Calculated results with some random noise added

We ran approximate r²SCAN on diffusion of interstitial molybdenum in tetragonal SnO2 in P4_2/mnm, No. 136 (rutile, triply positive, unpaired electrons: 3) (remark: At the lowest form or the saddle a carrier is only weakly bound, and spreads over much of the supercell; If the spin changes on the way, to 1 unpaired electrons, the barrier in r2SCAN could be as low as 1.38 eV; If the spin changes on the way, to 1 unpaired electrons, the barrier in HSE06 could be as low as 1.51 eV) and found that its migration barrier (along [1 0 0]) is 1.99 eV.
When a vacancy–zirconium defect pair (VO–ZrHf) in monoclinic HfO2 in P2_1/c, No. 14 is calculated with approximate HSE06, the binding energy (positive if they attract) (Zr_Hf(0) + v_O(+1) → Zr_Hf–v_O(+1)) is 0.1 eV.
We ran approximate HSE06 on a boron–arsenic defect pair (BSi–AsSi) in Si-I and found that its binding energy (positive if they attract) (between neutral defects) is 1.79 eV.
When Ni migration by the interstitial mechanism in SiGe in F-43m (ordered zinc-blende, charge 0) is calculated with approximate r²SCAN, the migration barrier (in all three dimensions) is 0.26 eV.
We ran approximate r²SCAN on diffusion of interstitial titanium in hexagonal WSe2 in P6_3/mmc, No. 194 (bulk 2H, doubly positive, unpaired electrons: 2) (remark: r2SCAN's barrier changed by -0.13 eV from the smaller supercell to the larger, so it may not be converged in the cell's size) and found that its migration barrier (within the (0 0 1) plane) is 1.14 eV.
We ran approximate r²SCAN on diffusion of interstitial bromine in cubic GaAs in F-43m, No. 216 (zinc-blende, singly negative) and found that its migration barrier (in all three dimensions) is 0.75 eV.
We ran approximate HSE06 on a phosphorus–arsenic defect pair (PSi–AsSi) in 4H-SiC in P6_3mc, No. 186 and found that its binding energy (positive if they attract) (between neutral defects) is 0 eV.
We ran approximate HSE06 on a silicon–phosphorus defect pair (SiC–PC) in diamond (C) and found that its transition level above valence band (+1/-1) is 4.63 eV.